HgAs2S4 (C2), S vacancy, in the growth that favours it most
functional: ML-r²SCAN+rVV10 with HSE06 band edges
remark: further charges may be stable
defect formation energy E^f for a mid-gap Fermi level: 0.95 eV

Mg5Ge3 (No. 193), neutral V_{Ge} center, Ge-rich conditions
functional: ML-r2SCAN
formation energy: 0.82 eV

RbNaCaBr2Cl2 (No. 26)
functional: ML-r2SCAN
formation energy per atom: -2.27 eV per atom

amorphous Na-Zr-O (cation ratio Na:Zr = 69:31)
functional: ML-r²SCAN+rVV10
remark: a learned potential made the glass
modulus of elasticity: 57 GPa